Calculated results with some random noise added

monoclinic HfO2 in P21/c, Nb on Hf's site next to interstitial N by approximate HSE06 (remark: Nb_Hf–N_i can rearrange into a lower defect; N_i can rearrange into a lower defect) => complex binding energy for Nb<sub>Hf</sub><sup>•</sup> + N<sub>i</sub><sup>•••</sup> → (Nb<sub>Hf</sub>-N<sub>i</sub>)<sup>••••</sup> (positive means attraction) 0.26 eV